At the ML-DFT (r2SCAN) level, Mg2Al2O5 (space group Imma, No. 74) shows an ε_s of 8.6.
According to ML-DFT (r2SCAN), AlGa3Ge2Se2 (space group Pna21, No. 33) has an ε_s of 13.7.
At the ML-r²SCAN+rVV10 and HSE06 level, Tl3FeI5 (space group Ibam, No. 72) shows an ε_s of 15.7.
According to ML-r²SCAN0, CaMgO2 (space group P4/mmm, No. 123) has an ε_s of 21.3.
At the ML-r²SCAN+U and HSE06 level, La3MnO6 (space group Cmc21) shows an ε_s of 19.0.
According to ML-DFT (r2SCAN), Ca3Ta2O8 (space group I41/a) has an ε_s of 19.9.
According to ML-r²SCAN and r²SCAN+rVV10, NaLiMg3S4 (space group P3m1, No. 156) has an ε_s of 7.7.
At the ML-PBE0 level, RhScO3 (space group R-3c, No. 167) shows an ε_s of 15.3.
At the ML-r²SCAN and HSE06 level, Bi4CuO7 (space group C2/m, No. 12) shows an ε_s of 36.7.
According to ML-r²SCAN and r²SCAN+rVV10, Al2GeS4 (space group I-4, No. 82) has an ε_s of 14.9.
At the ML-PBEsol+U level, FeTi2O5 (space group Cmcm) shows an ε_s of 25.5.
At the ML-r²SCAN+rVV10 and HSE06 level, MnSnS4 (space group Pm) shows an ε_s of 15.0.
At the ML-r²SCAN+U, with HSE06's ε∞ level, CuV2O6 (space group C2/m, No. 12) shows an ε_s of 14.3.
At the ML-DFT (r2SCAN) level, LiNbO3 (space group R3c, No. 161) shows an ε_s of 34.6.
At the ML-r²SCANh level, CaRhTaO5 (space group P21, No. 4) shows an ε_s of 20.1.
At the ML-r²SCAN+U and PBEsol+U level, ScNiO3 (space group P21/c, No. 14) shows an ε_s of 28.5.
According to ML-r²SCANh, LiBiSi2O6 (space group C2/c, No. 15) has an ε_s of 12.8.
According to ML-DFT (r2SCAN), Rb2ZrCl2F4 (space group C2/m, No. 12) has an ε_s of 6.54.
At the ML-DFT (r2SCAN) level, MgCdO2 (space group I-42d, No. 122) shows an ε_s of 7.9.
According to ML-DFT (r2SCAN), KAsO2 (space group Pbcm) has an ε_s of 6.46.
At the ML-DFT (r2SCAN) level, Sr2CdUO6 (space group C2/m, No. 12) shows an ε_s of 15.5.
According to ML-DFT (r2SCAN), In3GaP4 (space group P-43m, No. 215) has an ε_s of 12.5.
At the ML-r²SCAN+U, with HSE06's ε∞ level, Ra3Sr9Mn15Ga2O44 (space group Cmm2, No. 35) shows an ε_s of 21.9.
According to ML-DFT-PBEsol, DyAlO3 perovskite has an ε_s of 17.0.